Output of a DFT surrogate for materials that may not exist (not first-principles results):

1. YTa<sub>3</sub>O<sub>9</sub> in P2<sub>1</sub>/m, monoclinic, (10-2) slab: ML-r2SCAN ionization potential 7.12 eV
2. SiAsTe<sub>3</sub> in R-3, rhombohedral, (01-12) slab: ML-r2SCAN+rVV10 ionization potential 4.95 eV
3. Ag<sub>2</sub>FeSnTe<sub>4</sub> in Pmn2<sub>1</sub>, orthorhombic, (010) slab: ML-r2SCAN ionization potential 4.88 eV
4. BaGd<sub>2</sub>NiO<sub>5</sub> in Immm, orthorhombic, (112) slab: ML-r2SCAN+U ionization potential 4.99 eV
5. CaBe<sub>5</sub>As<sub>4</sub> in P2<sub>1</sub>/c, monoclinic, (001) slab: ML-r2SCAN ionization potential 4.40 eV
6. SrBeGeO<sub>4</sub> in Pna2<sub>1</sub>, orthorhombic, (100) slab: ML-r2SCAN ionization potential 5.54 eV
7. Mg<sub>2</sub>Ga<sub>2</sub>Se<sub>2</sub>O<sub>3</sub> in P-3m1, trigonal, (0001) slab: ML-r2SCAN+rVV10 ionization potential 5.48 eV
8. CsDy<sub>2</sub>SbTeO<sub>10</sub> in P1, triclinic, (01-2) slab: ML-r2SCAN (remark: 4f levels left out) ionization potential 5.62 eV
9. RaCuScS<sub>3</sub> in Cmcm, orthorhombic, (130) slab: ML-r2SCAN ionization potential 3.90 eV
10. Ba12Dy4Hf3O24 in Pc, (010) surface: ML-r2SCAN (remark: 4f levels left out) ionization potential 3.71 eV
11. Cu3NbS4 in I-4, (101) surface: ML-r2SCAN+rVV10 ionization potential 5.44 eV
12. CaAgCuSiSe4 in I-4, (100) surface: ML-r2SCAN+rVV10 ionization potential 5.22 eV
13. Zn<sub>2</sub>GaVN<sub>4</sub> in I-4, tetragonal, (310) slab: ML-r2SCAN+rVV10 ionization potential 5.15 eV
14. bismuth pyrotitanate in I-42d, tetragonal, (110) slab: ML-r2SCAN ionization potential 6.15 eV
15. NaTlS in P4/nmm, tetragonal, (101) slab: ML-r2SCAN+rVV10 ionization potential 3.87 eV
16. MgGaAlGeAs<sub>4</sub> in P-42<sub>1</sub>m, tetragonal, (102) slab: ML-r2SCAN ionization potential 5.25 eV
17. Ag<sub>3</sub>NaCl<sub>4</sub> in Pmn2<sub>1</sub>, orthorhombic, (001) slab: ML-r2SCAN+rVV10 ionization potential 6.48 eV
18. Sr<sub>4</sub>HgO<sub>5</sub> in I4/m, tetragonal, (001) slab: ML-r2SCAN+rVV10 ionization potential 3.85 eV
19. Ca<sub>2</sub>SnS<sub>4</sub> in Cmmm, orthorhombic, (010) slab: ML-r2SCAN+rVV10 ionization potential 5.99 eV
20. YBiSe<sub>3</sub> in R-3, rhombohedral, (2-1-13) slab: ML-r2SCAN+rVV10 ionization potential 5.67 eV
21. SnSiSe<sub>3</sub> in P2<sub>1</sub>/c, monoclinic, (010) slab: ML-r2SCAN+D4 ionization potential 5.52 eV
22. C<sub>10</sub>H<sub>6</sub>N<sub>4</sub>O<sub>5</sub>Zn in P-1, triclinic, (1-12) slab: ML-r2SCAN ionization potential 6.49 eV
23. ordered In<sub>0.5</sub>Ga<sub>0.5</sub>Re<sub>3</sub>N<sub>6</sub> in I4<sub>1</sub>/a, tetragonal, (101) slab: ML-r2SCAN ionization potential 4.85 eV
24. Na2CdZnI4 in I-42m, (102) surface: ML-r2SCAN ionization potential 5.44 eV